Machine-learning estimates, not calculations

Q: What does ML-estimated r2SCAN+rVV10 give for the HfW$_2$(100)/ThSe(100) interface?
A: The ideal work of separation (W$_{sep}$) is 2.54 J m⁻².

Task: estimate the ML-estimated r2SCAN+rVV10 result for the PtAs$_2$(100)/KF(100) interface.
Answer: ideal work of separation (W$_{sep}$) 0.24 J m⁻²

Task: estimate the ML-estimated r2SCAN+rVV10 result for the ThN(100)/Ca$_3$BN$_3$(110) interface (remark: this method failed a lab check: work of separation).
Answer: ideal work of separation (W$_{sep}$) 1.56 J m⁻²

Q: What does ML-estimated r2SCAN+rVV10 give for the ZrTe(10$\bar{1}$1)/NiSi(001) interface?
A: The ideal work of separation (W$_{sep}$) is 2.6 J m⁻².

Q: What does ML-estimated r2SCAN+rVV10 give for the CuInO$_2$(01$\bar{1}$2)/OsP$_2$(001) interface?
A: The ideal work of separation (W$_{sep}$) is 1.74 J m⁻².

Q: What does ML-estimated r2SCAN+rVV10 give for the V$_3$Sb(111)/InN(0001)A interface (remark: this method failed a lab check: work of separation)?
A: The ideal work of separation (W$_{sep}$) is 4.16 J m⁻².

Q: What does ML-estimated r2SCAN+rVV10 give for the Ag$_2$GeS$_3$(110)/MnTe(10$\bar{1}$0) interface?
A: The ideal work of separation (W$_{sep}$) is 0.62 J m⁻².

Task: estimate the ML-estimated r2SCAN+rVV10 result for P4/mmm NbIr(110) on C2/m CoGe(001).
Answer: ideal work of separation (W$_{sep}$) 4.5 J m⁻²